Machine-learning estimates, not calculations

estimated HSE run on zincite (ZnO), Cu dopant on a Zn site paired with vanadium at an interstitial site (remark: shallow levels aren't counted) finished: transition level above valence band (+2/+1) = 1.72 eV
estimated HSE run on monoclinic ZrO2 (P21/c), Se on O's site next to interstitial Cl finished: binding energy (positive if they attract) (Fermi level at the host's own trapped hole's level) = -0.23 eV
ML-predicted HSE run on WS2 (P63/mmc), Zr migration by the interstitial mechanism, bulk 2H, charge +2 finished: migration barrier = 1.62 eV
surrogate HSE run on cubic InP (F-43m), S-F pair (S_P–F_i) finished: binding energy (positive if they attract) (Fermi level at mid-gap) = 0.49 eV